A fitted model's guesses for known or invented materials

We ran ML-DFT (r2SCAN) on BeCaO₂ (No. 33) and found that its largest electromechanical coupling k_t² is 11.33 %.
When Al₂NiS₄ (No. 164) is calculated with ML-r²SCAN+rVV10, the cohesive energy Ec is 4.52 eV/atom.
When In₂TmRbCl₆ (No. 148) is calculated with ML-r²SCAN with spin–orbit coupling (remark: 4f levels left out), the SOC-corrected r2SCAN band gap is 3.82 eV.
We ran ML-r²SCAN+rVV10 on ordered BaSe₀.₇₅Te₀.₂₅ (No. 166) and found that its vibrational free energy F_vib at T = 298 K is -65 meV atom⁻¹.